- AsNbP2 (10-14) [R-3m]: ML-BEEF-vdW, on RPBE's structures adsorption energy of H by BEEF-vdW -0.06 eV
- KZr5S8 (100) [C2/m]: ML-RPBE adsorption energy of H by RPBE 0.34 eV
- BaZnSe2 (112) [P-4m2]: an ML model of the study of adsorption in HSE06+D4 (starting from r2SCAN+rVV10's structures) adsorption energy of CO by HSE06+D4 -0.44 eV
- Pa2InN3 (10-10) [P63/mmc]: ML-RPBE adsorption energy of OH by RPBE -1.48 eV
- Th2Zr3Si4 (100) [P21/c]: ML-RPBE adsorption energy of NH2 by RPBE -0.90 eV
- Ag3NiNbO5 (10-10) [P31m]: ML-RPBE adsorption energy of H by RPBE -0.27 eV
- Mg3YbAs3 (100) [Pnma]: ML-RPBE adsorption energy of C by RPBE 3.87 eV
- NiGa2PbSb2 (10-10) [P63/mmc]: ML-r2SCAN adsorption energy of H by r2SCAN 0.03 eV
- NiIr5 (131) [Cmmm]: ML-r2SCAN adsorption energy of O by r2SCAN 0.37 eV
- ReFeB4 [Pmma], (001) surface: an ML model of the study of adsorption in HSE06+D4 (starting from r2SCAN's structures) adsorption energy of O by HSE06+D4 -0.50 eV
- Hf2TiFe2Ni3 [Cmcm], (010) surface: ML-r2SCAN adsorption energy of S by r2SCAN -3.17 eV
- CrCoB (013) [Pnma]: ML-r2SCAN adsorption energy of H by r2SCAN -0.90 eV
- AgHg2InS4 [I-42m], (102) surface: an ML model of the study of adsorption in HSE06+D4 (starting from r2SCAN's structures) adsorption energy of H2O by HSE06+D4 -0.73 eV
- aluminum tantalate (001) [C2/m]: ML-RPBE adsorption energy of H by RPBE 1.16 eV
- Be7CrIn7Ni7Se7 [C2/m], (001) surface: ML-RPBE adsorption energy of H by RPBE 0.07 eV
- Pd2BiSb (0001) [R3]: an ML model of the study of adsorption in HSE06 (starting from r2SCAN's structures) adsorption energy of H by HSE06 0.13 eV
- ScZr2N4 [I-42d], (100) surface: ML-RPBE adsorption energy of O by RPBE 0.24 eV
- Fe3Mo3H16C14N12 (110) [Pna21]: ML-r2SCAN adsorption energy of O by r2SCAN 0.73 eV
- LaIr2 [Fd-3m], (111) surface: ML-RPBE adsorption energy of OH by RPBE -1.36 eV
- YMgCuIn [F-43m], (111) surface: an ML model of the study of adsorption in HSE06+D4 (starting from r2SCAN+rVV10's structures) adsorption energy of H by HSE06+D4 -0.71 eV
- SiAl (110) [P4/mmm]: an ML model of the study of adsorption in HSE06 (starting from r2SCAN's structures) adsorption energy of F by HSE06 -1.22 eV
- YPd2In5 (105) [Immm]: ML-RPBE adsorption energy of N by RPBE 0.11 eV
- Cr5Pb8 (0001) [P63/mmc]: ML-r2SCAN adsorption energy of H by r2SCAN -0.11 eV
- yttrium zirconate pyrochlore (211): an ML model of the study of adsorption in HSE06+D4 (starting from r2SCAN's structures) adsorption energy of OH by HSE06+D4 -1.27 eV